Formula & Space group & Theory & DOS at EF with SOC [per eV per atom] \\
\hline
HfAu2Pt9 & P4/mmm, No. 123 & ML-DFT-r2SCAN & 0.90 \\